Estimates, from a fitted model

Columns: ML-estimated band-gap energy [electron volts]; ML-estimated heat of formation [eV/atom]; ML-estimated bulk modulus B [GPa]; ML-estimated volume per atom [Å³/atom]; ML-estimated total thermal conductivity [W/(m K)]
Zn0.98Mg0.02Se | 2.72 -0.87 63 22.8 9.6
Al0.62Ga1.38O3 | 5.57 -2.64 195 9.88 9.7
RbYbP2S6 | 1.93 -1.10 24.4 24.4 1.12
AgLiZnS2 | 2.59 -0.85 57 18.60 1.12
Ge0.39Eu0.61Se | 1.55 -1.51 42.6 27.5 1.20
cubic Ba0.15Mg0.85O (#225) | 6.10 -3.04 129 11.26 5.2
EuInO3 | 3.16 -2.72 167 13.53 6.7
Ca0.8Sr0.2NbNO2 | 2.21 -2.52 153 12.69 2.52
DySr2OF5 | 7.79 -4.13 85 14.82 1.79
EuLiCs2I6 | 1.99 -1.63 12.9 44.1 0.55
Rb0.95Cs0.05ZrBr3 | 0.99 -1.73 19.5 31.5 0.71
YEu2Pr2NaS7 | 1.83 -2.31 57 24.5 1.23
TiPO5 | 3.51 -2.80 26.0 14.68 4.41
Sr3SnGa2S8 | 2.81 -1.52 43.2 24.4 0.92
R-3m KTbSe2 | 3.02 -2.00 39.2 29.0 2.73
GaGe3LiSe8 | 2.35 -0.56 29.0 25.6 0.97